Estimates, from a fitted model

Columns: ML-estimated volume per atom [Å³/atom]; ML-estimated bulk modulus [GPa]
La₃TaCl₃O₆ is 16.39 99
K₃Tl₂P₃O₁₂ is 14.32 52
Nb₂Sb₂Cl₃F₃₃ is 15.39 10.4
KLiCr2O7 is 14.82 23.6
RbHgS₃N₃O₃ is 18.72 18.4
H5B6INCl is 13.90 13.6
H18PtC8N6O4F2 is 9.39 15.4
ScCdCu₄ is 14.55 115
Cu₁₂Rh is 11.95 149
SbSF is 20.9 25.7
KSmGeO₄ is 15.41 80
Rb₃NdCr₃O₁₂ is 17.53 32.6
Li₄SmMg₂In₂F₁₇ is 11.80 67
CdH₄O₄N₁₀ is 11.31 14.7
CaVIO₃ is 17.92 48.2
Nb₂H₁₀C₄Br₈O₃ is 17.16 10.0
Hf3GaN is 16.40 168
SiH₄Se₂O₁₀ (P2₁/c, #14) is 11.01 33.3
MnV2PbO7 (P21/c) is 13.59 65
aluminium oxyfluoride (AlOF) is 9.65 156
Tl0.96Rb0.04BF4 is 15.88 17.9
Ba₅H₇F₃NO₂V (P1̄, #2) is 15.83 41.5
NdSbH₃C₂O₃ is 13.05 33.9
Sr₆Ca₄Si₆S₂₁Cl₂ is 23.7 45.5
ErMg₁₂ (I4/mmm, #139) is 23.9 38.5
K₂ZnBi₂Se₅ is 29.2 25.7
RbH₅K₃SO₂ is 18.03 17.0
Tb₆OsBi₂ is 27.6 66
B₂Sb₂H₄C₂O₉F₂ is 11.64 24.5
SmNaKTaO₅ is 15.06 83
NdSi₂Pt is 18.55 131
GaBiCl₆ is 28.9 13.7